Estimated by a model fitted to DFT

Formula	Theory	Remark	Result
Fd-3m LaPt2(100) on Pca21 CoAsS(010)	ML-r2SCAN+rVV10	this method failed a lab check: work of separation	interface separation energy 2.17 J m⁻²
LaRh₂ (100) grown on KLaO₂ (101̄4)	ML-r2SCAN+rVV10	this method failed a lab check: work of separation	interface separation energy 1.38 J m⁻²
Fm-3m GeTe(110) on I4/mmm Ca2ZnN2(001)	ML-r2SCAN+rVV10	-	interface separation energy 0.57 J m⁻²
V₅Si₃ (100) grown on Ca₂Ge (100)	ML-r2SCAN+rVV10	this method failed a lab check: work of separation	interface separation energy 2.12 J m⁻²
LaNi₂ (111) grown on SnS (100)	ML-r2SCAN+rVV10	this method failed a lab check: work of separation	interface separation energy 1.93 J m⁻²
Pa-3 PdAs2(100) on Pm-3m ThRh3(100)	ML-r2SCAN+rVV10	-	interface separation energy 4.03 J m⁻²
Tc (0001) grown on TaN (101̄0) [P6̄m2]	ML-r2SCAN+rVV10	-	interface separation energy 3.28 J m⁻²
Ag (111)/ReO₃ (110) (rhenium trioxide type) interface	ML-r2SCAN+rVV10	this method has passed no lab check, and failed one on pairs that react	work of interfacial separation per unit area 0.67 J m⁻²
P63/mmc NiSb(0001) on Fm-3m TbN(100)	ML-r2SCAN+rVV10	this method failed a lab check: work of separation	interface separation energy 2.26 J m⁻²
TiSi₂ (010) [Fddd] grown on NdGa₂ (101̄1)	ML-r2SCAN+rVV10	-	interface separation energy 2.24 J m⁻²
TiSi (110) grown on BaO₂ (001)	ML-r2SCAN+rVV10	this method failed a lab check: work of separation	interface separation energy 2.83 J m⁻²
Ta₂GaC (0001) grown on MgAu (110)	ML-r2SCAN+rVV10	-	interface separation energy 3.41 J m⁻²
R-3m Bi4Se3(0001) on P6/mmm NbAu2(10-11)	ML-r2SCAN+rVV10	-	interface separation energy 1.21 J m⁻²
Im-3m Li(110) on Pnma BaCeO3(010)	ML-r2SCAN+rVV10	this method failed a lab check: work of separation	interface separation energy 1.41 J m⁻²
Mo₂B (101) grown on LiI (111)	ML-r2SCAN+rVV10	this method failed a lab check: work of separation	interface separation energy 1.02 J m⁻²
KH (110) grown on SnO (001)	ML-r2SCAN+rVV10	-	interface separation energy 0.22 J m⁻²
VFeSb (100) grown on cubic SrZrO₃ (100)	ML-r2SCAN+rVV10	-	interface separation energy 1.67 J m⁻²
Sr₃GeO (100) grown on cubic CuI (110)	ML-r2SCAN+rVV10	-	interface separation energy 1.19 J m⁻²
LaRu₂ (110) grown on ScB₂ (101̄1)	ML-r2SCAN+rVV10	-	interface separation energy 3.7 J m⁻²
P4mm BaTiO3(100) on F-43m TiNiSn(110)	ML-r2SCAN+rVV10	-	interface separation energy 1.93 J m⁻²
Ni (001)/Ta₂O₅ (111) (B-type pentoxide type) interface	ML-r2SCAN+rVV10	this method failed a lab check: a work of adhesion's change between two substrates	work of interfacial separation per unit area 1.66 J m⁻²
TaRu (110) grown on Y₂SiO₅ (101̄)	ML-r2SCAN+rVV10	this method failed a lab check: work of separation	interface separation energy 1.64 J m⁻²
Au (001)/YAlO₃ (010) (orthorhombic perovskite type) interface	ML-r2SCAN+rVV10	this method failed a lab check: a work of adhesion's change between two substrates	work of interfacial separation per unit area 1.57 J m⁻²
MnSb (101̄1) grown on BeTe (110)	ML-r2SCAN+rVV10	this method failed a lab check: work of separation	interface separation energy 0.75 J m⁻²